# Learned estimates of DFT results for known or invented materials (not simulated directly)

Calculations on amorphous HfO2 with a crystalline PtIr overlayer with ML-r2SCAN meta-GGA (remark: a learned potential made the glass; this method failed a lab check) yield an effective workfunction Φ_eff of 5.27 eV.
With ML-r2SCAN+rVV10, without spin-orbit coupling, over all directions, we obtain for CaLi2GeO4 (Pmn21) an average electron effective mass of 0.49 m₀.
Calculations on NbZr2Sr2H10F7 (C2/c) with ML-r2SCAN meta-GGA yield a bulk modulus B of 70 GPa.
With ML-HSE06 + spin-orbit coupling, we obtain for Si0.0625Ge0.9375/GaAs0.9375Sb0.0625 on AlP(001) (remark: this method failed a lab check) an E_c(GaAs0.9375Sb0.0625) - E_c(Si0.0625Ge0.9375) of 0.05 eV.